The numbers that follow are not calculations or measurements: all are machine-learned estimates of what the specified method would give. Some random noise has been added.

The ML-estimated HSE06 prediction for the neutral complex binding energy of the first-neighbour pair formed by a vacancy on the Si sublattice and a single C atom replacing Ge in SiGe (F-43m) is 0.74 eV.
At the ML-estimated HSE06 level, the binding energy (separated minus paired, all defects neutral) for H occupying one Ge site paired with a single Ag atom replacing Ge at nearest-neighbour distance in germanium is 1.4 eV.
Our ML-estimated HSE06 estimate of the pair binding energy (energy of the isolated neutral defects minus that of the neutral pair) for In substituting for Si and an extra Ru atom between lattice sites in adjacent positions in the Si (Fd-3m) lattice is about 1.55 eV.
If ML-estimated HSE06 is used for the 1NN complex of the Au-on-Ge substitution with Nb on a host lattice site in germanium, the resulting neutral complex binding energy is about 1.45 eV.
This section concerns the complex formed when one B atom in an interstitial position joins the C2V complex in Ge (Fd-3m) (remark: all defects neutral), whose interstitial-to-cluster binding energy in ML-estimated HSE06 is 5.2 eV.
When a pair of adjacent defects in SiGe (F-43m) comprising the Hf_i defect and one F atom in place of a host Ge atom is treated with ML-estimated HSE06, the neutral-pair binding energy is about 2.90 eV.
We report the ML-estimated HSE06 sequential binding energy (energy with which the preformed neutral cluster holds one further neutral interstitial) for silicon containing the B_i defect attached to a vacancy whose nearest neighbours include two Te as 4.0 eV.
ML-estimated HSE06 | a single Co interstitial in the first coordination shell of the vanadium-on-Ge substitution in Ge (Fd-3m) (remark: all defects neutral) | defect-pair binding energy | 1.5 eV
For a vacancy whose nearest neighbours include two Se in germanium with interstitial W attached (remark: all defects neutral), we find the ML-estimated HSE06 interstitial trapping energy to be 2.5 eV.
ML-estimated HSE06 predicts the incremental binding energy (separate cluster and interstitial minus the combined complex, all neutral) for a dopant-vacancy complex of composition BeV in germanium with the Ag_i defect attached to be 3.75 eV.
Next is silicon with substitutional S on the Si site sitting right next to one Cu atom in place of a host Si atom, where ML-estimated HSE06 puts the neutral-state binding energy at 2.36 eV.
For the pair binding energy (neutral charge states, negative if unbound) of interstitial Ru adjacent to Cu at an interstitial site in Ge (Fd-3m), ML-estimated HSE06 yields 0.7 eV.
Entry for Al on the Si sublattice next to the Sc interstitial in SiGe, ordered as zinc blende (the real alloy is random): ML-estimated HSE06 binding energy (neutral pair relative to its separate neutral parts, positive if bound) = 1.38 eV.
The value we adopt for the ML-estimated HSE06 interstitial-to-cluster binding energy of a complex of one vacancy and three S on adjoining lattice sites in Ge (Fd-3m) with an interstitial Ag atom attached (remark: all defects neutral) is 2.6 eV.
For a system consisting of SiGe, ordered as zinc blende (the real alloy is random) containing the Au-on-Ge substitution and one F atom in an interstitial position as nearest neighbours, the ML-estimated HSE06 neutral-pair binding energy (positive when the pair is more stable than its separate neutral parts) is 1.1 eV.
